Zr(0001) on top of SiC(112̄0) (4H type) by ML-r2SCAN+rVV10 with HSE06 band edges -> n-type Schottky barrier 1.35 eV
Pt₂Te in Fm3̄m, (100)-oriented surface by ML-r²SCAN -> energy of oxygen adsorption with the regularized-restored SCAN (r²SCAN) functional 1.91 eV
BaTe₃(100) (P4̄2₁m) covered by TaIr₃(111) (Pm3̄m) by ML-r2SCAN+rVV10 (remark: this method failed a lab check) -> work of separation (WoS) 2.33 J/m2
Rb₂OHF in P2₁/m by ML-HSE06 -> predicted electronic band gap 5.40 eV
As₄P₆S₁₀O₁₅ in P3̄1m by ML-r²SCAN -> predicted electronic band gap 3.17 eV
amorphous As₆Ge₁₂S₂₆Te₅₆ by ML-r2SCAN+D3 (remark: a learned potential made the glass) -> formation energy E_f -0.01 eV/atom
amorphous HfOxNy (N/(N+O) = 0.51) by ML-r2SCAN+rVV10 (remark: a learned potential made the glass) -> density 10.16 g/cm^3
HfP₂S₇ in P2₁ by ML-r²SCAN -> ion-clamped dielectric constant 5.18
In₀.₆₂₅Ga₀.₃₇₅As₀.₂₅P₀.₇₅–In₀.₉₃₇₅Ga₀.₀₆₂₅As₀.₈₇₅Sb₀.₁₂₅ heterointerface grown on GaAs₀.₀₆₂₅Sb₀.₉₃₇₅(001) by ML-HSE06 with spin–orbit coupling (remark: this method failed a lab check) -> conduction band step from In₀.₆₂₅Ga₀.₃₇₅As₀.₂₅P₀.₇₅ to In₀.₉₃₇₅Ga₀.₀₆₂₅As₀.₈₇₅Sb₀.₁₂₅ -0.37 eV
Pd₄Ni₆Ho₃Y₂ in P4̄m2, (110)-oriented surface by ML-r²SCAN -> workfunction 3.51 eV
MgS(100) (Fm3̄m) covered by YN(100) (Fm3̄m) by ML-r2SCAN+rVV10 (remark: this method failed a lab check) -> work of separation (WoS) 0.70 J/m2
Bi₃Ba₆Se₄O₃ in Cmc2₁ by ML-r2SCAN+rVV10 (remark: without LO-TO splitting) -> ω_max(Γ) 423 1/cm
TiAl₂N₂ in P6̄m2 by ML-r²SCAN -> E_form -1.20 eV/atom
Rh₃CoZr₃C₆ in R3̄m by ML-HSE06 -> predicted electronic band gap 0.00 eV
Sc(0001) on top of zircon-structured YPO₄(100) by ML-r2SCAN+rVV10 with HSE06 band edges -> n-type Schottky barrier 2.57 eV
1L BiOI contacted by VN(100) by ML-r2SCAN+rVV10 with HSE06 band edges (remark: this method failed a lab check) -> n-type Schottky barrier -0.51 eV
beta-CaP₂O₆ by ML-r2SCAN+rVV10 -> average LTC at room temperature excluding isotope scattering, from r2SCAN Boltzmann transport calculations 2.02 W/mK
UAl₂O₆ in P4₂/mnm, temperature: 300 by ML-r²SCAN -> average LTC at room temperature excluding isotope scattering, from r2SCAN Boltzmann transport calculations 11.7 W/mK
In0.625Ga0.375As0.125P0.875/Al0.5Ga0.5As0.5P0.5 on GaAs(001) by ML-HSE06 with spin–orbit coupling (remark: this method failed a lab check) -> valence band step from Al₀.₅Ga₀.₅As₀.₅P₀.₅ to In₀.₆₂₅Ga₀.₃₇₅As₀.₁₂₅P₀.₈₇₅ 0.11 eV
Co₅₈Fe₃₂P₁₀ glass by ML-r²SCAN (remark: a learned potential made the glass) -> ΔEf -0.03 eV/atom
NiZn₃Cu₂ in R3̄m by ML-r²SCAN -> predicted electronic band gap 0.00 eV
amorphous SiO₂-Al₂O₃-B₂O₃-ZnO (12.3 mol% Al₂O₃, 11.1 mol% B₂O₃ and 6.2 mol% ZnO, balance SiO₂) by ML-r2SCAN+rVV10 (remark: a learned potential made the glass) -> ΔEf -2.87 eV/atom
MnSbSe₂Cl in Pnma by ML-HSE06 -> ion-clamped dielectric constant 8.3
Zn₃Ni₁₂Nb in P4/mmm, (101)-oriented surface by ML-r²SCAN -> surface formation energy 2.33 J/m2
ordered Hf₁.₅Zr₁.₅AsP in Pm by ML-r²SCAN -> bulk resistivity at room temperature 45.3 μΩ cm
C in P63/mmc, dilute Pd solute by ML-r2SCAN+rVV10 -> solution energy relative to the elemental solute 6.15 eV
ordered Ba₀.₁₂₅Sr₀.₈₇₅H₂ in P2₁ by ML-r2SCAN+U -> E_form -0.61 eV/atom
MoS₂(0001) (P6₃/mmc) covered by V₈N(100) (P4₂/mnm) by ML-r2SCAN+rVV10 (remark: this method failed a lab check) -> work of separation (WoS) 2.28 J/m2
AlN in P63mc, interstitial H by ML-r2SCAN with HSE06 band edges (remark: further charges may be stable) -> donor level (0/+) above Ev 3.43 eV
amorphous Si₀.₃₃Mg₀.₂₆Ta₀.₂₄La₀.₁₇OxNy (N/(N+O) = 0.26) by ML-r²SCAN (remark: a learned potential made the glass) -> formation energy E_f -2.56 eV/atom
TmCeCaGe₂ in P4/mbm by ML-r²SCAN -> B0 60 GPa
HfTe₂(0001) (P3̄m1) covered by Sr₂Sn(001) (Pnma) by ML-r2SCAN+rVV10 (remark: this method failed a lab check) -> work of separation (WoS) 0.78 J/m2